These calculated values have been blurred a little, so none is exact

| crystal | space group | case | method | remark | result |
|---|---|---|---|---|---|
| bixbyite Y₂O₃ | - | Au diffusing interstitially, -1 charge state | approximate HSE06 hybrid DFT | - | migration barrier (in all three dimensions) 1.58 eV |
| MgO | Fm3̄m, #225 | Li–F defect pair (Li_Mg–F_O) | approximate HSE06 hybrid DFT | - | binding energy (positive if they attract) (F_O(+1) + Li_Mg(-1) → F_O–Li_Mg(0)) 0.7 eV |
| 3C-SiC | - | Co diffusing interstitially, neutral, unpaired electrons: 1 | approximate r2SCAN meta-GGA | - | migration barrier (in all three dimensions) 2.68 eV |
| hexagonal GaN | - | F–C defect pair (Fᵢ–C_Ga) | approximate HSE06 hybrid DFT | C_Ga–F_i can rearrange into a lower defect; F_i can rearrange into a lower defect | binding energy (positive if they attract) (between neutral defects) 4.31 eV |
| hexagonal BN | - | Be diffusing interstitially, +2 charge state | approximate r2SCAN meta-GGA | - | migration barrier (within the (0 0 1) plane) 0.56 eV |
| tetragonal rutile SnO₂ | - | Mg substituting for Sn (Mg_Sn) | approximate HSE06 hybrid DFT | - | transition level above valence band (-1/-2) 1.93 eV |
| zinc blende InP | - | Ta diffusing interstitially, +4 charge state, unpaired electrons: 1 | approximate HSE06 hybrid DFT | - | migration barrier (in all three dimensions) 1.55 eV |
| GaSb | F-43m | Cl migration by the interstitial mechanism, zinc-blende, charge -1 | approximate r2SCAN meta-GGA | - | migration barrier (in all three dimensions) 1.27 eV |
| ZrN | Fm-3m | H migration by the interstitial mechanism, rock-salt | approximate r2SCAN meta-GGA | - | migration barrier (in all three dimensions) 1.5 eV |
| monoclinic ZrO2 | P21/c | Hf on Zr's site next to interstitial O | approximate HSE06 hybrid DFT | - | binding energy (positive if they attract) (Hf_Zr(0) + O_i(0) → Hf_Zr–O_i(0)) 0.03 eV |
| bixbyite In₂O₃ | - | Sn–Si defect pair (Sn_In–Si_In) | approximate HSE06 hybrid DFT | - | binding energy (positive if they attract) (Si_In(+1) + Sn_In(+1) → Si_In–Sn_In(+2)) -0.37 eV |
| c-Si | - | Cr–C defect pair (Crᵢ–C_Si) | approximate HSE06 hybrid DFT | - | binding energy (positive if they attract) (between neutral defects) 0.28 eV |
| rhombohedral LaAlO3 | R-3c | Ca on La's site next to F on O's site | approximate HSE06 hybrid DFT | - | binding energy (positive if they attract) (Fermi level at the valence band's top) 0.18 eV |
| HfZrO₄ | Pc, #7 | Sc–Mg defect pair (Sc_Hf–Mg_Hf), ordered mixed crystal | approximate HSE06 hybrid DFT | the host may rearrange around Mg_Hf–Sc_Hf(+2); the host may rearrange around Mg_Hf(+1); a lower state of Mg_Hf(+1) may be missing; the host may rearrange around Sc_Hf(+1) | binding energy (positive if they attract) (Mg_Hf(+1) + Sc_Hf(+1) → Mg_Hf–Sc_Hf(+2)) 1.47 eV |
| zinc blende ZnSe | - | H–H defect pair (Hᵢ–Hᵢ) | approximate HSE06 hybrid DFT | - | binding energy (positive if they attract) (H_i(+1) + H_i(+1) → H_i–H_i(+2)) -0.71 eV |
| wurtzite AlN | - | Ca–C defect pair (Ca_Al–C_N) | approximate HSE06 hybrid DFT | - | binding energy (positive if they attract) (C_N(0) + Ca_Al(-1) → C_N–Ca_Al(-1)) 0.77 eV |
| zinc blende ZnTe | - | vacancy-assisted diffusion of substitutional Li on Zn sites, -3 charge state | approximate r2SCAN meta-GGA | The guest and the vacancy have formal charges of one sign, so they may repel, and be kept together only by the definition | migration barrier (in all three dimensions) 1.16 eV |
| θ-Al2O3 | C2/m | Ga on Al's site next to interstitial H | approximate HSE06 hybrid DFT | - | binding energy (positive if they attract) (Ga_Al(0) + H_i(+1) → Ga_Al–H_i(+1)) 0.13 eV |
| zircon (ZrSiO₄) | - | vacancy–La defect pair (V_O–La_Zr) | approximate HSE06 hybrid DFT | - | binding energy (positive if they attract) (La_Zr(-1) + v_O(-1) → La_Zr–v_O(-2)) 0.08 eV |
| rock salt TiN | - | vacancy-assisted diffusion of substitutional Cr on Ti sites | approximate r2SCAN meta-GGA | The lowest form has the vacancy as far from the guest as the definition allows, so they may repel, and be kept together only by the definition | migration barrier (in all three dimensions) 3.58 eV |
| C | Fd3̄m, #227 | S substitutional (S_C) | approximate HSE06 hybrid DFT | - | transition level below conduction band (+1/0) 1.58 eV |
| zinc blende SiGe | - | silicon–germanium divacancy (V_Si–V_Ge), ordered mixed crystal | approximate HSE06 hybrid DFT | v_Ge–v_Si(0) can rearrange into a lower defect; v_Ge–v_Si can rearrange into a lower defect | transition level above valence band (0/-1) 0.54 eV |
| zinc blende GaAs | F4̄3m, #216 | Te–As defect pair (Te_As–As_Ga) | approximate HSE06 hybrid DFT | - | transition level above valence band (+1/0) 1.28 eV |
| m-HfO₂ | - | N–Nb defect pair (Nᵢ–Nb_Hf) | approximate HSE06 hybrid DFT | Nb_Hf–N_i can rearrange into a lower defect; N_i can rearrange into a lower defect | binding energy (positive if they attract) (Nb_Hf(+1) + N_i(+3) → Nb_Hf–N_i(+4)) -0.17 eV |